Within ML-r2SCAN meta-GGA, Fe₆₁B₂₁As₁₈ glass (remark: a learned potential made the glass) is found to have a formation energy per atom of 0.02 eV/atom.